Approximate values: calculated results with some random noise added.

According to approximate HSE06, the conduction band offset of Si0.5Ge0.5 with respect to Si for the interface between the Si0.5Ge0.5 film and the Si(111) substrate (remark: the alloy is an ordered stand-in) equals about 0.1 eV.
In the approximate r2SCAN description of V_Y-mediated La_Y diffusion in bixbyite yttrium sesquioxide (charge state -3), the maximum saddle-point energy of jumps in which the solute moves is about 2.5 eV.
The approximate HSE06 value of the pair binding energy (neutral defects, energy released on pairing) for a complex of a silicon dopant on an indium site and a vacancy on the gallium sublattice in CuAu-type GaInAs2 (an ordered alloy) (remark: Si_In–v_Ga(0) may not be converged; Si_In–v_Ga can rearrange into a lower defect; v_Ga can rearrange into a lower defect) is 1.20 eV.
The approximate r2SCAN (VASP, relaxed) prediction for the energy change on segregation from the bulk of substitutional Ga on Ge site 10 (3 Ti, 1 Ge and 3 Si neighbors) in the amorphous Ti0.50(Si,Ge)0.50 contact film on Si0.5Ge0.5 (sample 7) is -0.89 eV.
The value we adopt for the approximate r2SCAN free energy of solute segregation to grain boundaries of Au in Mo at 750 K is -1.39 eV.
Result for a silicon dopant on a scandium site in C-type scandium sesquioxide, approximate HSE06 level, transition level (+/−) below Ec: about 0.57 eV.
For a system consisting of a complex of a vacancy on the gallium sublattice and hydrogen at an interstitial site in monoclinic gallium sesquioxide (remark: v_Ga–H_i can rearrange into a lower defect; v_Ga can rearrange into a lower defect), the approximate PBE0 pair binding energy (V_Ga^3- + H_i^+ → (V_Ga–H_i)^2-, energy released on pairing) is about 1.86 eV.
Based on approximate HSE06, the interface segregation energy with respect to a bulk-like site in InP for F as an interstitial at the interface of In0.5Ga0.5As on InP(001) (1.43×10¹⁴ per cm²) is estimated at about -0.20 eV.
With approximate HSE06, the donor level (+/0) below Ec for Zn on Al's site next to a vacancy of O in α-Al2O3 (R-3c) is about 4.5 eV.
The approximate r2SCAN number for the energy of the lowest-lying structure found with net charge -1 and pair distance 3.26 Å, referenced to the closest pair of a complex of a fluorine dopant on an oxygen site and a magnesium dopant on a hafnium site in hafnium(IV) oxide (No. 29) is about 0.59 eV.
The approximate r2SCAN prediction for the E_mig within the (0 0 1) plane of V_S-mediated Cl_S diffusion in bulk 2H-moly disulfide (charge state +1) (remark: In r2SCAN, at the highest saddle, a mostly empty level lies below the host's valence edge, so the defect may not quite hold this charge there) is about 3.3 eV.
Based on approximate r2SCAN, the impurity energy in bulk germanium relative to bulk silicon for substitutional Sb on Ge or Si sites at the Ge/Si(111) interface (1.95×10¹⁴ per cm²) is estimated at about 0.22 eV.
With the approximate PBE0 functional, the triple acceptor level (2−/3−) above Ev for Ge on Y's site next to a vacancy of O in cubic Y2O3 (Ia-3) works out to about 5.35 eV.
Approximate r2SCAN segregation energy at the most favourable site for S in the Ru matrix (T = 650 K): -1.98 eV.
